# Surrogate-model predictions for possibly hypothetical materials (not calculations)

In5Ge5O5AsP4 in Pmn21
functional: ML-DD-RSH-CAM with spin-orbit coupling
estimated band gap: 1.21 eV

Mg2In6Bi in C2/m
functional: ML-HSE06 hybrid DFT
estimated band gap: 0.00 eV

NaMg30AlO32 in P4/mmm
functional: an ML model of an optimally tuned hybrid with spin-orbit coupling
estimated band gap: 8.45 eV

ordered GeTe0.4Se0.4S0.2 in C2/m
functional: ML-G0W0 with spin-orbit coupling
estimated band gap: 0.36 eV

LiAmBr4 in I41/a
functional: ML-HSE06 hybrid DFT
estimated band gap: 2.40 eV

Ca3La2Cr2Ti3O15 in Cmmm
functional: ML-HSE06 hybrid DFT
estimated band gap: 3.15 eV

PbLa2MnSe5 in I4/mcm
functional: ML-HSE06 hybrid DFT
estimated band gap: 1.78 eV

ordered CoTe0.2S0.8 in P-6c2
functional: ML-HSE06 hybrid DFT
estimated band gap: 0.00 eV